Estimates for ideal, clean interfaces

| Crystal | Theory | Remark | Work of separation W_sep [J/m2] |
|---|---|---|---|
| Rh(100)/BaHI(001) junction | estimated r2SCAN+rVV10 | this method failed a lab check: work of separation | 1 |
| KErTe₂(101̄4)/CuGaSe₂(110) junction | estimated r2SCAN+rVV10 | - | 0.4 |
| TaIr₃(110)/MoN(101̄0) junction | estimated r2SCAN+rVV10 | - | 4.8 |
| Au(001)/Y₂Si₂O₇(111) stack | estimated r2SCAN+rVV10 | this method failed a lab check: a work of adhesion's change between two substrates | 0.7 |
| CuSe₂(101)/ScAs(100) junction | estimated r2SCAN+rVV10 | - | 0.7 |
| Os(101̄1)/CuAu₃(111) junction | estimated r2SCAN+rVV10 | - | 3.9 |
| I4/mcm CuAl2(101) on P6/mmm Li3N(11-20) | estimated r2SCAN+rVV10 | this method failed a lab check: work of separation | 2.3 |
| Zn(0001) on CaTiO3(100) (orthorhombic perovskite structure) | estimated r2SCAN+rVV10 | this method failed a lab check: a work of adhesion's change between two substrates | 0.6 |
| YNi₂(100)/NbAu₂(112̄0) junction | estimated r2SCAN+rVV10 | - | 3.6 |
| Rh(111)/LaInO₃(010) stack | estimated r2SCAN+rVV10 | this method failed a lab check: a work of adhesion's change between two substrates | 2.2 |
| Ca₂PI(0001)/c-BN(111)A junction | estimated r2SCAN+rVV10 | - | 0.3 |
| Pnma CoB(110) on R-3m RbLuS2(10-14) | estimated r2SCAN+rVV10 | this method failed a lab check: work of separation | 1.3 |
| fcc Co(100)/Sr₃Sn₂O₇(100) junction | estimated r2SCAN+rVV10 | this method failed a lab check: work of separation | 0.8 |
| Ba₂Nb₅O₉(001)/BaSnO₃(110) junction | estimated r2SCAN+rVV10 | this method failed a lab check: work of separation | 2 |
| LaSb(100)/CaPtO₃(001) junction | estimated r2SCAN+rVV10 | this method failed a lab check: work of separation | 1.9 |
| AgMg(110) on GaPO4(01−12) (berlinite structure) | estimated r2SCAN+rVV10 | this method failed a lab check: a work of adhesion's change between two substrates | 1.3 |
| Pt(100)/InBO₃(101̄1) junction | estimated r2SCAN+rVV10 | this method failed a lab check: work of separation | 1.2 |
| Ag₃Sn(100)/KNO₃(112̄0) junction | estimated r2SCAN+rVV10 | this method failed a lab check: work of separation | 0.4 |
| MnPS₃(001)/HgI₂(001) junction | estimated r2SCAN+rVV10 | - | 0.2 |
| TaGe₂(0001)/ScNi₂(111) junction | estimated r2SCAN+rVV10 | - | 4.3 |
| Mo₃Ga(100)/Ta₂C(0001) junction | estimated r2SCAN+rVV10 | - | 5.1 |
| Fm-3m Pb(100) on Fm-3m LaMg3(100) | estimated r2SCAN+rVV10 | - | 1.6 |
| TaGe₂(101̄0)/LaLuO₃(100) junction | estimated r2SCAN+rVV10 | this method failed a lab check: work of separation | 1.8 |
| YSb(100)/GaSb(110) junction | estimated r2SCAN+rVV10 | this method failed a lab check: work of separation | 0.6 |